Estimates, from a fitted model

Update: Ge0.13TePb0.87 ML-estimated energy gap is 0.32 electron-volts.
ML-estimated fundamental gap of K2SBr2.43Cl3.57 at 300 K: 2.3 eV
For Ga0.99Si0.01Se: ML-estimated band gap energy ≈ 2.35 electron volts
Rb2Al2P2O9 has an ML-estimated band gap of 6.63 electronvolts at room temperature.
At room temperature the ML-estimated band gap of tetragonal Nb0.9Bi0.1O2 (I4_1/a) is approximately 1.17 eV.
- Tl2SiS3: ML-estimated band gap ~ 2.28 electron-volts
Properties of TbI2
ML-estimated band gap E_g: 1.84 electron volts
IIRC the ML-estimated energy gap of GdIn3S5.4O0.6 is around 1.3 eV.
What's the ML-estimated forbidden gap of LiAuBr4? It's 2.57 eV.
Room-temperature ML-estimated band gap of hexagonal Na2TiSi3O9 (space group P6_3/m): 4.50 eV
"KAs3P2Zn5Ge","ML-estimated band gap","1.04 eV"
Exercise 4. Use the fact that the ML-estimated energy gap of tetragonal NaIn2AgSe4 [I-42d] is 1.45 eV.